Estimates for ideal, clean interfaces

surrogate r2SCAN+rVV10 gives cubic Laves phase YNi2 (111) deposited on orthorhombic calcium bromide (110) (remark: this method failed a lab check: work of separation) a work of separation (WoS) of 1 J/m².
surrogate r2SCAN+rVV10 gives cubic ZrRh3 (111) deposited on α-BiTaO4 (010) (remark: this method failed a lab check: work of separation) a work of separation (WoS) of 1.7 J/m².
surrogate r2SCAN+rVV10 predicts that cubic titanium carbide (100) deposited on hexagonal PtSn (10-11) has a work of separation (WoS) of 2.2 J/m².
surrogate r2SCAN+rVV10 gives fluorite-type nickel disilicide (111) deposited on cubic scandium nitride (100) (remark: this method failed a lab check: work of separation) a work of separation (WoS) of 1.6 J/m².